formula & functional & remark & estimated band gap energy by the Tauc method [eV] \\
\hline
amorphous Mg9Al80Se11 & ML-r²SCAN with HSE06's shift & a learned potential made the glass; this method failed a lab check & 2.00 \\